Estimates for ideal, clean interfaces

{"compound": "film of NiAl(111) (Pm-3m) on LaPb3(111) (Pm-3m)", "method": "surrogate r2SCAN+rVV10", "work of separation per unit area [J/m2]": 2.21}
{"compound": "film of Y5Si3(0001) (P6_3/mcm) on SrZn2As2(0001) (P-3m1)", "method": "surrogate r2SCAN+rVV10", "remark": "this method failed a lab check: work of separation", "work of separation per unit area [J/m2]": 1.95}
{"compound": "CoAl(110) on HfSi2(101) (C49 structure)", "method": "surrogate r2SCAN+rVV10", "remark": "this method has passed no lab check, and failed one on pairs that react", "interface separation energy [J/m2]": 3.18}
{"compound": "Pb(001)/WB(110) (α-MoB type)", "method": "surrogate r2SCAN+rVV10", "remark": "this method has passed no lab check, and failed one on pairs that react", "interface separation energy [J/m2]": 1.46}
{"compound": "film of YSi(001) (Cmcm) on LaRh(010) (Cmcm)", "method": "surrogate r2SCAN+rVV10", "work of separation per unit area [J/m2]": 1.79}
{"compound": "film of TaAs(103) (I4_1md) on ZrO2(110) (Fm-3m)", "method": "surrogate r2SCAN+rVV10", "remark": "this method failed a lab check: work of separation", "work of separation per unit area [J/m2]": 1.21}
{"compound": "film of Ni3Si(110) (Pm-3m) on CoSn2(101) (I4/mcm)", "method": "surrogate r2SCAN+rVV10", "work of separation per unit area [J/m2]": 3.18}
{"compound": "film of TaGe2(0001) (P6_222) on Ir(111) (Fm-3m)", "method": "surrogate r2SCAN+rVV10", "work of separation per unit area [J/m2]": 4.46}
{"compound": "film of YIr2(110) (Fd-3m) on Nb3B2(110) (P4/mbm)", "method": "surrogate r2SCAN+rVV10", "work of separation per unit area [J/m2]": 4.78}
{"compound": "film of Ba3SnO(100) (Pm-3m) on Pt(100) (Fm-3m)", "method": "surrogate r2SCAN+rVV10", "work of separation per unit area [J/m2]": 3.12}
{"compound": "Pm-3m NbO(110) on Pnnm Zr2Se(110)", "method": "surrogate r2SCAN+rVV10", "work of separation per unit area [J/m2]": 2.19}
{"compound": "film of Zn2SnO4(001) (Imma) [spinel (100)] on GeTe(100) (Fm-3m)", "method": "surrogate r2SCAN+rVV10", "work of separation per unit area [J/m2]": 1.46}
{"compound": "film of CoGa3(001) (P4_2/mnm) on TiAl3(001) (I4/mmm)", "method": "surrogate r2SCAN+rVV10", "work of separation per unit area [J/m2]": 3.59}
{"compound": "Pbca ZnSb(100) on F-43m ZnS(110)", "method": "surrogate r2SCAN+rVV10", "work of separation per unit area [J/m2]": 0.31}
{"compound": "film of NbRh3(111) (Pm-3m) on ScB12(111) (Fm-3m)", "method": "surrogate r2SCAN+rVV10", "work of separation per unit area [J/m2]": 5.74}
{"compound": "film of Sb2Te(0001) (P-3m1) on HgIn(01-12) (R-3m)", "method": "surrogate r2SCAN+rVV10", "work of separation per unit area [J/m2]": 0.52}